Estimates, from a fitted model

# ML-estimated band gap energy [electronvolts]; ML-estimated volume per atom [Å³ per atom]; ML-estimated melting temperature [K]; ML-estimated bulk modulus [GPa]; ML-estimated Debye temperature Θ_D [K]
FeGaS3 | 1.43, 19.1, 1230, 44.3, 282
Fe<sub>1.6</sub>Sc<sub>0.4</sub>O<sub>3</sub> | 1.98, 10.6, 1775, 203, 587
AsBrCd<sub>3</sub>Se<sub>4</sub> | 2.18, 27, 974, 30.9, 171
aluminum iodate | 4.26, 14.2, 755, 37.1, 280
Nb<sub>2</sub>Rb<sub>2</sub>Se<sub>11</sub>Sr | 1.48, 29, 1011, 19.1, 166
AgKO<sub>4</sub>Tb<sub>2</sub> | 3.29, 15.9, 1779, 102, 323
Fe<sub>2</sub>O<sub>12</sub>PrTa<sub>3</sub> | 2.22, 12.1, 1782, 170, 440
Zn0.55S0.55Al0.45P0.45 | 2.75, 20, 1843, 79, 398
Ag<sub>2</sub>Er<sub>2</sub>Ga<sub>2</sub>Se<sub>7</sub> | 1.85, 24, 1223, 49.1, 199
Pd0.94Rh0.06S | 0.81, 16.9, 1242, 119, 272
BaTaNO<sub>1.9</sub>Hf<sub>0.1</sub> | 1.68, 14.0, 2191, 175, 412
GdPt3S4 | 0.99, 18.7, 1623, 130, 241
TlLuS2 | 1.94, 25, 1614, 52, 205
In<sub>3</sub>Se<sub>6</sub>Y | 1.27, 26, 1262, 44.7, 203
Sr0.05Ba0.95HBr | 4.37, 25, 1134, 30.6, 213
AgSn<sub>0.9</sub>InGe<sub>0.1</sub>S<sub>4</sub> | 1.90, 23, 1034, 42.0, 217
EuS<sub>4</sub>Zn<sub>3</sub> | 2.60, 21, 1598, 61, 292
KTa3(IrO6)2 | 1.59, 13.1, 1705, 153, 341
B<sub>4</sub>CCl<sub>3.6</sub>Br<sub>2.4</sub>O | 4.12, 24, 387, 9.2, 162
RuSSb | 0.95, 18.1, 1545, 129, 420
In0.99Cd0.01Sb0.99Te0.01 | 0.29, 34, 793, 46.6, 202
S3SiSn | 2.56, 24, 942, 20.5, 225
AlGa2N3 | 4.11, 11.1, 2253, 203, 695
K<sub>0.96</sub>Cs<sub>0.04</sub>H (No. 225) | 5.07, 24, 832, 14.0, 282
Cs<sub>3</sub>Sb<sub>1.78</sub>Bi<sub>0.22</sub>Cl<sub>9</sub> | 2.87, 33, 888, 13.7, 150
In<sub>1.9</sub>Cu<sub>0.1</sub>Se<sub>2.8</sub> | 1.45, 28, 1144, 33.1, 183
ScYB2O6 | 6.29, 10.8, 1928, 157, 637
Mg<sub>0.96</sub>Cu<sub>0.04</sub>Cr<sub>2</sub>O<sub>4</sub> | 2.90, 10.3, 2528, 185, 621
KNdO<sub>2</sub> | 5.07, 17.7, 2120, 76, 370
GdMn<sub>3</sub>O<sub>8</sub>Sn<sub>2</sub> | 2.72, 12.3, 1756, 154, 443
Ca0.53Eu0.47NdMn2O6.04 | 1.19, 11.4, 1954, 175, 486
Ga<sub>2</sub>Ge<sub>0.97</sub>Si<sub>0.03</sub>PbSe<sub>6</sub> | 1.98, 26, 994, 33.3, 188